LaH2 on an InAlP2(001) substrate by ML-r2SCAN with HSE06 band edges (remark: this method failed a lab check) → electron barrier 0.69 eV
Mo8P5 on GaN(10-10) by ML-r2SCAN → interface energy 1.73 J/m²
SrNiSi4O10 (P4/ncc) by ML-r2SCAN → shear modulus 36.1 GPa
KYTh2O6 (P-3m1), substitutional niobium impurity at the thorium site by ML-r2SCAN with HSE06 band edges (remark: further charges may be stable) → transition level above valence band (+1/0) 3.87 eV
PdTi39N40 (I4) by ML-r2SCAN → energy of formation -1.85 eV/atom
Tb3Al2C2 (R-3m) by ML-r2SCAN (remark: 4f levels left out) → predicted band gap 0.00 eV
Sc2S2Se (P63/mmc) by ML-HSE06 → electronic permittivity 7.08
ordered Cd0.5Zn0.5Te (R3m), substitutional arsenic impurity at the tellurium site by an ML model of the study of a defect (r2SCAN, against HSE06's band edges) (remark: further charges may be stable) → defect's formation energy in mid-gap, under the growth that favours it 0.22 eV
Gd2MgTiO6 (R3) by ML-HSE06 → electronic permittivity 4.19
Lu2Zn4SeS3O3 (P3m1) by ML-r2SCAN+rVV10 → shear modulus 42.5 GPa
SrScO(BO3) (Pnma), at 300 K by ML-r2SCAN → isotopically pure lattice thermal conductivity 3.08 W/(m K)
Ca4As2O(001) grown on GaAs(100), coincidence cell 2 by ML-r2SCAN+rVV10 (remark: this method failed a lab check) → work of separation 1.03 J/m²